# Surrogate-model predictions for possibly hypothetical materials (not simulated directly)

Formula & Space group & Theory & ΔEf [eV/atom] \\
\hline
Ac2SeCl2 & R-3m & ML-r2SCAN+rVV10 & -2.38 \\